# Machine-learning estimates

Within ML-r2SCAN, Bi₂YBa₃O₉ in No. 8 is found to have an incompressibility of 112 GPa. InSc₇Zr₈ in No. 187 was studied in ML-LDA, where its incompressibility equals 84 GPa. Bi₂SbO in No. 2 was studied in ML-r2SCAN, where its incompressibility equals 24.5 GPa. Within ML-r2SCAN, Ta₄Zr₃Ba₈O₂₄ in No. 65 is found to have an incompressibility of 151 GPa. Bi₂CdO in No. 36 was studied in ML-r2SCAN, where its incompressibility equals 30.2 GPa. Within ML-r2SCAN, Ti₅HfC₆ in No. 12 is found to have an incompressibility of 258 GPa. Within ML-r2SCAN, BiRb₂SrF₈ in No. 2 is found to have an incompressibility of 37.2 GPa. Within ML-r2SCAN+U, LaCu3AlTc3O12 in P2/c is found to have an incompressibility of 220 GPa.